# Estimates from a network trained on simulations for possibly hypothetical materials

formula; space group; system; method; result
Pt3Sn(111) on ZrO2(−111) (baddeleyite structure); -; -; ML-r²SCAN+rVV10; spacing 1.9 Å
NP3S4Sc8; R-3m; -; ML-r²SCAN; highest plasma frequency 4.1 eV
As2Na2SrZn; Pmc21; -; ML-r²SCAN; size of hydrostatic d 3.7 pC/N
I2LaMnO22Pa2S4; P21/m; -; ML-r²SCAN; highest longitudinal phonon frequency at gamma 1231 cm-1
Na4S4Zr; I-42m; -; ML-r²SCAN; estimated least direct gap 3.6 eV
BiSe3Y; R3m; -; ML-r²SCAN+rVV10; elastic constant (C33) 41 GPa
NbO7RhY2; Pnma; at 300 K; ML-r²SCAN; four phonon percent of heat carrying phonons scattering 10
In6Ru4Sm; I-42m; -; ML-r²SCAN; elastic constant (C44) 47 GPa
Ga12InMg5Sr11Zn9; P1; -; ML-r²SCAN; mean interband ε2 from 800 to 2500 nm 38
TmNi2Sn2; I4/mmm; -; ML-r²SCAN; reflectance (450 nm) 42 %
AuRbTe; Cmcm; at 300 K; ML-r²SCAN+rVV10; four phonon percent of heat carrying phonons scattering 24
Al3Ba3Zn; Cmmm; -; ML-r²SCAN; reflectance (650 nm) 48 %